Surrogate-model predictions for real and hypothetical materials

## (301)-oriented tetragonal Nb3Bi2N surface (I4/mmm)
ML-r²SCAN results
F adsorption energy (r2SCAN): -1.93 eV

## amorphous Y61Ta39 oxide
ML-r²SCAN+rVV10 results
remark: a learned potential made the glass
Young's modulus E: 110 GPa

## W(111)–ML TiS3 interface
ML-r²SCAN+rVV10 results
work of separation without relaxation: 5.54 J m⁻²

## monoclinic Ga4C3S3 (C2/m)
ML-r²SCAN results
E_f: -0.39 eV per atom

## orthorhombic BaSrMgN2 (Cmc2_1)
ML-r²SCAN and r²SCAN+rVV10 results
electronic part of the relative permittivity (εel): 6.31

## (011)-oriented monoclinic Eu(NO3)(OH)2 surface (P2_1), from the bulk band edges
ML-r²SCAN results
E_vac − E_VBM: 7.28 eV

## film of tetragonal Ti5Si4(001) on cubic In2O3(100)
ML-r²SCAN+rVV10 with HSE06 band edges results
remark: this method failed a lab check
n-type barrier height: -0.50 eV

## rhombohedral Cr2GeSeO8 (R-3m)
ML-r²SCAN+U results
electron effective mass m*: 1.06 m_e